Estimates from a network trained on simulations (not calculations)

- MgZn2Pu2 (space group P4/mbm): ML-r²SCAN (remark: probably metallic, and in good metals electrons carry most of the heat) amorphous limit of the lattice thermal conductivity 0.470 W/(m·K)
- CaAg2Te2Pd3Rh3 (space group C2/c): ML-r²SCAN cell volume per atom 17.9 A^3/atom
- BaTh2GeNb2O12 (space group C2/c): ML-r²SCAN net magnetization 0.000 μB per atom
- Al5Pd4Ti (space group P4/mmm): ML-r²SCAN hydrostatic bulk modulus 154 GPa
- BiInO3 (space group P63cm): ML-r²SCAN largest longitudinal piezoelectric modulus d 14.1 pC/N
- tellurium(10-10) (P3_121) contacted by YIr2(110) (Fd-3m): ML-r²SCAN+rVV10 with HSE06 band edges (remark: this method failed a lab check) Schottky barrier height for holes 0.06 eV
- Ti(0001) on Ta3N5(011) (pseudobrookite structure): ML-r²SCAN+rVV10 (remark: this method failed a lab check) Young's contact angle 57 degrees
- Nb2CoSr3O9 (space group C2/m): ML-r²SCAN+U maximum phonon frequency 881 cm-1
- Al4AuCu3Ca2 (space group P-4m2): ML-r²SCAN bare intraband plasma frequency ħω_p 5.80 eV
- V7Ge (space group Pm-3): ML-r²SCAN cohesive energy per atom 4.78 eV per atom
- Zr2AlS4 (space group Fd-3m): ML-r²SCAN+rVV10 ΔEf with SOC -1.61 eV per atom
- niobium(110)/O-terminated PtCoO2(0001) (delafossite structure): ML-r²SCAN+rVV10 (remark: this method failed a lab check) Young's contact angle 12 degrees
- Tl4Cd3F10 (space group I4/mmm): ML-r²SCAN shifted to the HSE06 gap n∞ 1.78
- non-crystalline Si₂₄.₃Hf₆.₁Sn₅.₄O₅₀.₂N₁₄.₁: ML-r²SCAN+rVV10 (remark: a learned potential made the glass) average number of nearest neighbors per cation 4.49
- ZrCeBa2Se6 (space group P2_1/c): ML-r²SCAN + spin-orbit coupling r2SCAN Eg w/ SOC 0.71 eV
- Re2Cs3Fr3O10 (space group Cmcm): ML-r²SCAN lattice vibrational free energy at 50 K 48.5 meV per atom
- Sn6IrMg6La4 (space group Im-3m): ML-r²SCAN (remark: probably metallic, and in good metals electrons carry most of the heat) amorphous limit of the lattice thermal conductivity 0.590 W/(m·K)
- UPu3Na4Se8 (space group R-3m): ML-r²SCAN N(EF) 0.327 per eV per atom
- LaP2F (space group Pm): ML-r²SCAN + spin-orbit coupling r2SCAN Eg w/ SOC 0.34 eV
- V2CaOTe2 (space group P4/mmm): ML-r²SCAN+rVV10 energy by which FM order is favored over the best competing order -203 meV per magnetic atom
- BiCoSO6 (space group P-31c): ML-r²SCAN+U electron Fröhlich parameter αe 2.99
- CuBiTeCl (space group R3m): ML-GGA-PBEsol D_calc 6.65 g/cm3
- Ga4Ca3O9 (space group Cmm2), interstitial Al (Al_i): ML-r²SCAN, against HSE06's band edges depth of the deepest CTL from the closest band edge 1.05 eV
- Bi2Sc2Mg2Te (space group I4/mmm): ML-r²SCAN+rVV10 ε2^inter(1 eV) 9.9
- K3Ba6SmAm2O18 (space group P-1): ML-r²SCAN CB1–CB2 separation 0.04 eV
- C7H6Tc2Se (space group P21/m): ML-r²SCAN+rVV10 centroid of the phonon DOS 967 cm-1
- NbCu3O2S2 (space group Cmm2): ML-r²SCAN elastic stiffness constant C66 27.0 GPa
- VCo4 (space group I4/m): ML-r²SCAN minimum unscreened plasma energy over polarizations 4.35 eV
- In4Y3Te6AsS3 (space group Pmn2_1): ML-r²SCAN largest squared thickness coupling factor 0.54 %
- P8H12FeK2B12 (space group R-3): ML-r²SCAN+rVV10 and r²SCAN max. polar LO freq. 2558 cm-1
- Ga6Zn2Cu (space group R3): ML-r²SCAN ratio of absorption cross-section to particle volume for a small sphere suspended in water at wavelengths of 700 to 1350 nm 1.25 μm²/μm³
- SnH2S (space group R3m), temp. 300 K: ML-r²SCAN κ_lat 6.2 W/(m·K)